LiNbGa2 [P4/mmm] | ML-r²SCAN | phonon-limited resistivity at 300 K 9.8 μΩ cm
ThZr2Ge2 [I4/mmm] | ML-PBEsol | phonon-limited resistivity at 300 K 37.2 μΩ cm
strontium platinum germanide (Sr3Pt3Ge) [C2/m] | ML-r²SCAN | phonon-limited resistivity at 300 K 49 μΩ cm
La-Zn-Sn compound LaZnSn2 [P4/nmm] | ML-PBEsol+SOC | phonon-limited resistivity at 300 K 51 μΩ cm
Al-Pd-In compound AlPdIn [Pnma] | ML-r²SCAN | phonon-limited resistivity at 300 K 12.7 μΩ cm
Mg-Ru-Au compound Mg9Ru8Au3 [I4/mmm] | ML-r²SCAN | phonon-limited resistivity at 300 K 22.2 μΩ cm
AcCo2Si8Rh3 [Cmm2] | ML-r²SCAN | phonon-limited resistivity at 300 K 41.8 μΩ cm
Sc6V2PO12 [P3m1] | ML-r²SCAN | phonon-limited resistivity at 300 K 118 μΩ cm
Ca3Ce3Al3Zn3Ag [Fmm2] | ML-r²SCAN | phonon-limited resistivity at 300 K 131 μΩ cm
Cu-Co-Sn compound CuCoSn2 [P4/mmm] | ML-PBEsol | phonon-limited resistivity at 300 K 15.2 μΩ cm
zirconium copper germanide (Zr2CuGe4) [Fd-3m] | ML-r²SCAN | phonon-limited resistivity at 300 K 39.1 μΩ cm
tungsten antimonide (W5Sb4) [R-3c] | ML-r²SCAN | phonon-limited resistivity at 300 K 71 μΩ cm
Mn-Cu-Sn compound MnCu48Sn15 [Fmm2] | ML-r²SCAN | phonon-limited resistivity at 300 K 19.5 μΩ cm
niobium calcium nitride (Nb2CaN) [P63/mmc] | ML-PBEsol+SOC | phonon-limited resistivity at 300 K 31.0 μΩ cm
SrMg2Pd [Cmcm] | ML-PBEsol+SOC | phonon-limited resistivity at 300 K 18.1 μΩ cm
Hf2Ge3Si [Pmma] | ML-PBEsol | phonon-limited resistivity at 300 K 20.8 μΩ cm